trigonal BaPtMoO₆ (P312); ML-r2SCAN shifted to the HSE06 gap; refractive index for 589 nm light polarised parallel to the c-axis: 2.21
BaAg2Ta2O7 (Immm); ML-r2SCAN shifted to the HSE06 gap; refractive index for 589 nm light polarised parallel to the c-axis: 2.27